double perovskite Ba2TmNbO6, K-on-Ba substitution (KBa) | ML-r2SCAN with HSE06 band edges (remark: further charges may be stable; 4f levels left out) | charge-state transition level (-/0) referenced to the VBM: 0.6 eV
monoclinic SrGa2Hf2Se8 (C2/m), Si-on-Ga substitution (SiGa) | ML-r2SCAN with HSE06 band edges (remark: further charges may be stable) | charge-state transition level (0/+) referenced to the VBM: 1.5 eV